Surrogate-model predictions

At the ML-estimated r²SCAN+rVV10 level, Pna2_1 CdP2 (100) on top of F-43m GaN (110) shows a work of separation of 0.8 J/m². According to ML-estimated r²SCAN+rVV10, I4/mmm WSi2(001) on F-43m VFeSb(100) (remark: this method failed a lab check: work of separation) has a work of separation of 3.2 J/m². At the ML-estimated r²SCAN+rVV10 level, Cmc2_1 BaZnF4 (010) on top of Fd-3m Ge (100) shows a work of separation of 0.31 J/m². At the ML-estimated r²SCAN+rVV10 level, P6_222 NbSi2 (0001) on top of P6_3/mmc BN (0001) (remark: this method failed a lab check: work of separation) shows a work of separation of 0.47 J/m². At the ML-estimated r²SCAN+rVV10 level, P6_3/mmc InGaO3 (0001) on top of R-3m KLaO2 (0001) shows a work of separation of 1.04 J/m². According to ML-estimated r²SCAN+rVV10, P-6m2 MoC (10-10) on top of P6/mmm VB2 (10-11) has a work of separation of 4.07 J/m². At the ML-estimated r²SCAN+rVV10 level, P-6m2 MoP(10-10) on Fd-3m TiW(111) [bcc (111)] shows a work of separation of 4.17 J/m². According to ML-estimated r²SCAN+rVV10, I4/mmm Mn2Au(001) on C2 Ni5Ge3(100) has a work of separation of 3.59 J/m². According to ML-estimated r²SCAN+rVV10, Fm-3m PtIn2 (110) on top of Im-3m V (110) has a work of separation of 3.22 J/m². At the ML-estimated r²SCAN+rVV10 level, C2/m NbSb2 (10-1) on top of P6_3/mmc Sc2O2S (0001) (remark: this method failed a lab check: work of separation) shows a work of separation of 0.29 J/m². At the ML-estimated r²SCAN+rVV10 level, Pnma Ru4Si3(001) on Pnma NdGaO3(100) (remark: this method failed a lab check: work of separation) shows a work of separation of 2.31 J/m². According to ML-estimated r²SCAN+rVV10, R-3m PtCoO2 (01-12) on top of P4_2/ncm AuI (001) (remark: this method failed a lab check: work of separation) has a work of separation of 0.45 J/m². At the ML-estimated r²SCAN+rVV10 level, Sr (111) on top of SrVO3 (110) (cubic perovskite type) (remark: this method has passed no lab check, and failed one on pairs that react) shows a work of separation of 1.51 J/m². According to ML-estimated r²SCAN+rVV10, I4_1/amd Sn (100) on top of P6_3mc PbI2 (0001) [4H polytype] (remark: this method failed a lab check: work of separation) has a work of separation of 0.24 J/m². According to ML-estimated r²SCAN+rVV10, P4_2/mnm Ti2N (210) on top of I4/mmm Gd2BiO2 (103) has a work of separation of 2.76 J/m². At the ML-estimated r²SCAN+rVV10 level, Mg (0001) on top of Si3N4 (0001) (β-silicon nitride structure) (remark: this method failed its lab check) shows a work of separation of 1.86 J/m².